Rough figures, taken from calculations and perturbed at random

## corundum (Al2O3), Y at a site normally held by Al immediately neighbouring Hf on the Al sublattice
approximate HSE06 results
energy lowering upon pairing, Hf_Al(+1) + Y_Al(0) → Hf_Al–Y_Al(+1): 0.15 eV

## β-Si3N4, Al replacing a Si atom next to Hf replacing a Si atom
approximate HSE06 results
remark: some electrons of Al_Si–Hf_Si(-3) may be the host's own; some electrons of Hf_Si(-2) may be the host's own
Fermi-level-dependent binding energy at the conduction band's bottom: -0.8 eV

## α-quartz SiO2, interstitial fluorine next to a H_i interstitial
approximate HSE06 results
remark: F_i can rearrange into a lower defect
binding energy with the Fermi level at mid-gap: 2.41 eV

## wurtzite GaN, Be_Ga substitutional defect with substitutional Be on the Ga site as its nearest neighbour
approximate HSE06 results
neutral complex dissociation energy: -0.03 eV